Rough figures, taken from calculations and perturbed at random.

The metastable transition level below conduction band (0/-1) obtained with approximate hybrid DFT (HSE06) for the complex formed by a vacancy on the scandium sublattice and silicon replacing scandium in cubic O<sub>3</sub>Sc<sub>2</sub> is about 3.41 eV.
The predicted metastable transition level below conduction band (+1/0) for N on O's site next to Zn on Al's site in alpha-Al2O3 (R-3c), using approximate hybrid DFT (HSE06), is 6.0 eV.
When O on N's site next to P on Si's site in beta-Si3N4 (P63/m) (remark: some electrons of O_N–P_Si(-4) may be the host's own; O_N–P_Si(-4) may not be converged) is treated with approximate hybrid DFT (HSE06), the metastable transition level below conduction band (-3/-4) is 0.88 eV.
Approximate hybrid DFT (HSE06) puts the metastable transition level below conduction band (+1/0) for In on Hf's site next to Sr on Hf's site in monoclinic HfO2 (P21/c) (remark: the host may rearrange around In_Hf–Sr_Hf(0)) at 5.9 eV.
The table lists the approximate hybrid DFT (HSE06) metastable transition level below conduction band (-1/-2) for Ca on Zr's site next to Hf on Zr's site in monoclinic ZrO2 (P21/c) as about 4.43 eV.
The approximate hybrid DFT (HSE06) functional places the metastable transition level below conduction band (+1/0) for nitrogen replacing oxygen in rhombohedral AlLaO<sub>3</sub> at 4.11 eV.
Density functional theory with approximate hybrid DFT (HSE06) puts the metastable transition level below conduction band (0/-1) for N on O's site next to Y on Zr's site in HfZrO4 (Pc, an ordered alloy) at 3.76 eV.
If approximate hybrid DFT (HSE06) is used for the complex formed by aluminum replacing silicon and aluminum replacing silicon in HfO<sub>4</sub>Si (I4<sub>1</sub>/amd, tetragonal), the resulting metastable transition level below conduction band (0/-1) is 6.11 eV.
Approximate hybrid DFT (HSE06) | the complex formed by silicon replacing hafnium and magnesium replacing hafnium in HfO<sub>4</sub>Zr (Pc, monoclinic, modeled as an ordered alloy) (remark: the host may rearrange around Mg_Hf–Si_Hf(0)) | metastable transition level below conduction band (0/-1) | 3.25 eV
As for a vacancy on the oxygen sublattice in alpha-quartz GeO<sub>2</sub>, the metastable transition level below conduction band (+2/+1) with approximate hybrid DFT (HSE06) comes out at about 2.3 eV.
For reference, the approximate hybrid DFT (HSE06) metastable transition level below conduction band (+1/0) for In on Cd's site next to In on Cd's site in zinc-blende CdTe (F-43m) is about 0.06 eV.
For the complex formed by nitrogen replacing oxygen and aluminum replacing hafnium in ferroelectric orthorhombic HfO<sub>2</sub>, the approximate hybrid DFT (HSE06) metastable transition level below conduction band (+1/0) is 2.84 eV.
For a system consisting of Mg on C's site next to Mg on C's site in C (Fd-3m), the approximate hybrid DFT (HSE06) metastable transition level below conduction band (0/-1) is about 3.15 eV.
For N on O's site next to Sr on La's site in rhombohedral LaAlO3 (R-3c) (remark: N_O–Sr_La(+5) may not be converged), approximate hybrid DFT (HSE06) gives the metastable transition level below conduction band (+5/+4) as about 5.1 eV.
[approximate hybrid DFT (HSE06)] The metastable transition level below conduction band (+4/+3) for the complex formed by a vacancy on the gallium sublattice and nitrogen replacing oxygen in GaInO<sub>4</sub>Zn (P2/m, monoclinic, modeled as an ordered alloy) (remark: the host may rearrange around N_O–v_Ga(+4); N_O–v_Ga(+4) may not be converged) is 0.81 eV.
The entry for the complex formed by nitrogen replacing oxygen and iron replacing gallium in monoclinic Ga<sub>2</sub>O<sub>3</sub> (remark: the host may rearrange around Fe_Ga–N_O(+4); Fe_Ga–N_O(+4) may not be converged) records the approximate hybrid DFT (HSE06) metastable transition level below conduction band (+4/+3) as about 3.11 eV.
For the complex formed by zirconium replacing gallium and nitrogen replacing oxygen in β-Ga<sub>2</sub>O<sub>3</sub> (C2/m, monoclinic), the metastable transition level below conduction band (+4/+3) expected from approximate hybrid DFT (HSE06) is about 3.1 eV.
Question: For the complex formed by strontium replacing hafnium and aluminum replacing hafnium in HfO<sub>4</sub>Zr (Pc, monoclinic, modeled as an ordered alloy) (remark: the host may rearrange around Al_Hf–Sr_Hf(-1)), what is the metastable transition level below conduction band (-1/-2) in approximate hybrid DFT (HSE06)? Answer: about 3.09 eV.
